Estimates for ideal, clean interfaces

[ML-predicted r²SCAN+rVV10] Ag(001) on a LiF(110) substrate (remark: this method failed a lab check: a work of adhesion's change between two substrates): work of separation = 0.47 J/m²
[ML-predicted r²SCAN+rVV10] P63/mmc Ti2AlN(10-10) on top of P63/mmc InGaO3(0001) (remark: this method failed a lab check: work of separation): work of separation = 2.08 J/m²
[ML-predicted r²SCAN+rVV10] I41md NbAs(101) on P-3m1 La2O2S(01-11) (remark: this method failed a lab check: work of separation): work of separation = 1.22 J/m²
[ML-predicted r²SCAN+rVV10] I4/mcm Mo5Si3(101) on top of Im-3m Ir3Ge7(110): work of separation = 3.15 J/m²
[ML-predicted r²SCAN+rVV10] P-62m CaP(10-10) on top of Fm-3m Mg2Ge(110): work of separation = 1.37 J/m²
[ML-predicted r²SCAN+rVV10] I4/mcm TiSb2(112) on top of P3221 SiO2(10-10) (remark: this method failed a lab check: work of separation): work of separation = 2.25 J/m²
[ML-predicted r²SCAN+rVV10] P-43m Cu3VSe4(110) on top of Pnma YScO3(001): work of separation = 0.98 J/m²
[ML-predicted r²SCAN+rVV10] R-3 Pd20Te7(01-12) on top of Fm-3m LuS(100): work of separation = 2.33 J/m²